Surrogate-model predictions

Crystal  Symmetry  Case  Theory  Remark  Result
ZrO2  P21/c  mobile interstitial Fe with charge +2, monoclinic  estimated r2SCAN  -  activation energy for migration 3.22 eV
hexagonal BN  -  Ba at a site normally held by B immediately neighbouring N substituting for B  estimated HSE06  -  binding energy (positive if they attract) (Ba_B(0) + N_B(0) → Ba_B–N_B(0)) 2.56 eV
hexagonal GaN  -  In_Ga-K_Ga complex  ML-predicted HSE06  -  binding energy in the neutral charge state 0.07 eV
C  Fd-3m  Mn migration by the interstitial mechanism, diamond-cubic, charge +3  estimated HSE06  -  diffusion barrier 2.33 eV
α-Al2O3  -  -1 state of interstitial N atoms  ML-r2SCAN  -  migration barrier 1.81 eV
rutile TiO2  P42/mnm  Nb replacing a Ti atom paired with Sc on the Ti site  estimated HSE06  -  binding energy (positive if they attract) (Fermi level at the host's own trapped hole's level) 0.03 eV
orthorhombic Si2N2O  -  Fe_i interstitial beside a Cu_i interstitial  ML-predicted HSE06  -  binding energy (positive if they attract) (Fermi level at the valence band's top) -1.62 eV
monoclinic HfO2  -  substitutional Al on the Hf site adjacent to an empty Hf lattice site  surrogate HSE06  -  defect-pair binding energy for Al_Hf(-1) + v_Hf(-4) → Al_Hf–v_Hf(-5) -0.01 eV
wurtzite AlN  -  substitutional molybdenum on the aluminum sublattice next to an oxygen atom occupying a nitrogen site  surrogate HSE06  shallow levels aren't counted  -1/-2 thermodynamic level (from VBM) 5.15 eV
4H-SiC  -  C monovacancy with a single K atom replacing C as its nearest neighbour  ML-predicted HSE06  -  binding energy (attraction positive) for K_C(+1) + v_C(+2) → K_C–v_C(+3) 2.22 eV
zinc-blende GaAs  -  extra, interstitial oxygen atom beside indium in place of one gallium atom  ML-HSE06  -  binding energy for E_F pinned at the valence band's top -0.05 eV
rutile GeO2  P42/mnm  Fe-on-Ge substitution in the first coordination shell of the Ga-on-Ge substitution  estimated HSE06  -  binding energy (positive if they attract) (Fe_Ge(0) + Ga_Ge(-1) → Fe_Ge–Ga_Ge(-1)) 0.13 eV
beta-Ga2O3  C2/m  nearest-neighbor pair of substitutional Te on the O sublattice and Sn on the Ga site  ML-estimated HSE06  -  pair binding energy at total charge +3 -0.98 eV
zinc-blende GaSb  -  complex of Li occupying one Ga site and substitutional Ta on the Ga site at nearest-neighbour separation  surrogate HSE06  -  Fermi-level-dependent binding energy at mid-gap 0 eV
cubic Sc2O3  Ia-3  single O vacancy and the Ti_Sc substitutional defect side by side  surrogate HSE06  -  binding energy (positive if they attract) (Ti_Sc(0) + v_O(0) → Ti_Sc–v_O(0)) 0.28 eV
InP  -  C in interstitial configuration in charge state -2, zinc-blende  ML-predicted r2SCAN  -  migration energy 1.38 eV
diamond cubic Si  Fd-3m  vanadium (V, which isn't a vacancy) on Si's site next to interstitial Cu  ML-DFT-HSE06  -  binding energy of the complex ((vanadium_Si-Cu_i)•• formed from vanadium_Si• + Cu_i•, > 0 is attractive) 0.03 eV
beta-Si<sub>3</sub>N<sub>4</sub>  -  defect pair of the Si vacancy and the vanadium interstitial  ML-predicted HSE06  -  binding energy (positive if they attract) (Fermi level at the valence band's top) 3.54 eV
HfZrO4  Pc  Fe substituting for Hf paired with substitutional Ta on the Hf sublattice, an ordered alloy  ML-HSE06  -  binding energy (positive if they attract) (Fe_Hf(-1) + Ta_Hf(+1) → Fe_Hf–Ta_Hf(0)) 0.23 eV
wurtzite ZnO  -  substitutional Li on the Zn site as a nearest neighbour of one Ge atom in place of a host Zn atom  estimated HSE06  -  binding energy (positive if they attract) (Fermi level at the conduction band's bottom) 0.88 eV
rhombohedral LaAlO3  R-3c  nearest-neighbour configuration of H at an interstitial site and Mo occupying one La site  surrogate HSE06  shallow levels aren't counted  (+2/+1) level measured from the valence band maximum 3.23 eV
zinc-blende ZnSe  -  complex of the Se vacancy and a Co atom at an interstitial site  ML-HSE06  -  complex binding energy, v_Se(0) + Co_i(+1) → v_Se–Co_i(+1) 0.78 eV
zinc-blende ZnS  -  Hf on Zn's site next to a vacancy of S  ML-estimated HSE06  -  pair binding energy for a Fermi level at mid-gap 0.59 eV
ZrSiO4  -  interstitial Pt atom with charge 0, zircon-type  ML-estimated r2SCAN  -  migration barrier 0.59 eV